Machine-learning estimates, not calculations

alpha-GaN, vacancy-beryllium pair (V_Ga–Be_i) by ML-predicted HSE06 (remark: shallow levels aren't counted) → E(0/−1) - E_VBM 1.52 eV